Estimates, from a fitted model

For each compound: ML-estimated band gap [eV]; ML-estimated Debye temperature [kelvin]; ML-estimated average volume per atom [Å³]
NiTaSe3, 0.43 204 20
NaSb2Bi3O10, 3.09 339 13.5
Y4TiS4O4, 0.98 384 17.4
YHS, 2.66 446 15.5
HoKZnSe3, 2.54 200 27
Ba0.9Ta4Sr4Cu0.1O15, 3.83 383 13.8
Ca2MgSi1.75Ge0.25O7, 6.68 524 12.8
SnH6C2Se, 3.32 193 13.8